Surrogate-model predictions

## TaC (100)/Bi2OS2 (001)
ML-estimated r2SCAN+rVV10 results
remark: this method failed a lab check: work of separation
interface separation energy: 0.74 J m-2

## Nb3S4 (10-10)/hexagonal GaN (10-10)
ML-estimated r2SCAN+rVV10 results
remark: this method failed a lab check: work of separation
interface separation energy: 1.37 J m-2

## BaO (100)/CaHI (001)
ML-estimated r2SCAN+rVV10 results
interface separation energy: 0.26 J m-2

## Li2ZrF6 (10-10)/BeF2 (10-10)
ML-estimated r2SCAN+rVV10 results
interface separation energy: 0.93 J m-2

## Pt(111) on B-ended MgB2(0001) (aluminium diboride structure)
ML-estimated r2SCAN+rVV10 results
remark: this method has passed no lab check, and failed one on pairs that react
work of interfacial separation per unit area: 4.28 J m-2

## Im-3m Ta(110) on P-3m1 Ni2In3(0001)
ML-estimated r2SCAN+rVV10 results
interface separation energy: 3.12 J m-2

## Si (100)/AgIn5Se8 (001)
ML-estimated r2SCAN+rVV10 results
interface separation energy: 1.06 J m-2

## NbAu2 (10-10)/ZnO (10-10)
ML-estimated r2SCAN+rVV10 results
remark: this method failed a lab check: work of separation
interface separation energy: 2.92 J m-2

## Au (111)/GaSe (0001) [P63/mmc]
ML-estimated r2SCAN+rVV10 results
remark: this method failed a lab check: work of separation
interface separation energy: 0.49 J m-2

## YNiBi (110)/Ca3SiO (100)
ML-estimated r2SCAN+rVV10 results
interface separation energy: 1.53 J m-2

## MoC (10-11)/TiNiSn (110)
ML-estimated r2SCAN+rVV10 results
remark: this method failed a lab check: work of separation
interface separation energy: 3.48 J m-2

## Cu3VSe4 (110)/trigonal Si3N4 (10-10)
ML-estimated r2SCAN+rVV10 results
interface separation energy: 1.4 J m-2

## Rb2Se3 (110)/NaF (100)
ML-estimated r2SCAN+rVV10 results
interface separation energy: 0.21 J m-2

## Fd-3m ZnGa2O4(100) on P63/mmc MgMoN2(10-12)
ML-estimated r2SCAN+rVV10 results
interface separation energy: 2.23 J m-2

## HoRh (111)/LaCu2 (10-11)
ML-estimated r2SCAN+rVV10 results
interface separation energy: 2.88 J m-2

## Pm-3m YbIn(111) on Fm-3m ZrB12(111)
ML-estimated r2SCAN+rVV10 results
interface separation energy: 3.63 J m-2

## Ni3P (110)/Ir (100)
ML-estimated r2SCAN+rVV10 results
interface separation energy: 3.96 J m-2

## FeNi3 (100)/PtS (110)
ML-estimated r2SCAN+rVV10 results
remark: this method failed a lab check: work of separation
interface separation energy: 3.02 J m-2

## LaMg3 (111)/LaTe (100)
ML-estimated r2SCAN+rVV10 results
interface separation energy: 1.08 J m-2

## Cu (100)/GaP (111)A
ML-estimated r2SCAN+rVV10 results
remark: this method failed a lab check: work of separation
interface separation energy: 1.94 J m-2

## YPt3 (110)/LaSn3 (110)
ML-estimated r2SCAN+rVV10 results
interface separation energy: 3.29 J m-2

## YB6 (110)/CaZrO3 (001)
ML-estimated r2SCAN+rVV10 results
remark: this method failed a lab check: work of separation
interface separation energy: 2.03 J m-2

## Hf (0001) coating on Si-ended W5Si3-type W5Si3 (110)
ML-estimated r2SCAN+rVV10 results
remark: this method has passed no lab check, and failed one on pairs that react
work of interfacial separation per unit area: 3.69 J m-2

## TmTl (111)/CaHCl (001)
ML-estimated r2SCAN+rVV10 results
remark: this method failed a lab check: work of separation
interface separation energy: 0.52 J m-2